crystal	space group	theory	remark	top optical phonon [cm⁻¹]
Bi2O16Pa6S3Se	P-42m, tetragonal	ML-DFT-HSE06	without LO-TO splitting	765
Dy4Te3S4	C2/m	ML-r²SCAN+rVV10	without LO-TO splitting	326
KAgMo3O10	P21/c	ML-r²SCAN+U	without LO-TO splitting	967
MgCr2Pd8	C2/m	ML-DFT-r2SCAN	without LO-TO splitting	253
HfLiMg2N7Zr3	P-1, triclinic	ML-DFT-r2SCAN	without LO-TO splitting	677
CsGdO2	R-3m, rhombohedral	ML-r²SCAN+U	without LO-TO splitting	452
Cu2GaHgS2Te2	C2, monoclinic	ML-DFT-r2SCAN	without LO-TO splitting	308
GeIrO12Si2Zr2	P1, triclinic	ML-r²SCAN+rVV10	without LO-TO splitting	950
LaBr3	Cmcm	ML-r²SCAN+rVV10	without LO-TO splitting	169
K2LiO4P	Cmc21, orthorhombic	ML-DFT-r2SCAN	without LO-TO splitting	1080
BaBi4CaLa2Rh2	Aea2, orthorhombic	ML-r²SCAN+rVV10	without LO-TO splitting	193
MgP2Sr2	P-1, triclinic	ML-r²SCAN+rVV10	without LO-TO splitting	346
H26C25SN10O7	P-1, triclinic	ML-DFT-r2SCAN	without LO-TO splitting	3484
S3Te	Pnma, orthorhombic	ML-DFT-r2SCAN	without LO-TO splitting	514
HI2K	C2/m, monoclinic	ML-r²SCANh	without LO-TO splitting	977
Ca2SnS4	Pnma	ML-DFT-r2SCAN	without LO-TO splitting	374
O4TaTi	Pc, monoclinic	ML-r²SCAN+U	without LO-TO splitting	828
GaN3Sc2	Pmn21, orthorhombic	ML-DFT-r2SCAN	without LO-TO splitting	688
GeKNaO8SiY2	P1, triclinic	ML-DFT-r2SCAN	without LO-TO splitting	954
Cd5Al2As6	Pbam	ML-r²SCAN+rVV10	without LO-TO splitting	339
Hf3Ho2Lu2O24Si3Sr6	C2/c, monoclinic	ML-DFT-r2SCAN	without LO-TO splitting	982
Ag2Ca13K3Rb2Sb9	P21/m, monoclinic	ML-r²SCAN+rVV10	without LO-TO splitting	226
Ba7CaO14Pd2Si	Cc, monoclinic	ML-DFT-r2SCAN	without LO-TO splitting	809
Al2O14Sr3Ti4	C2, monoclinic	ML-DFT-r2SCAN	without LO-TO splitting	886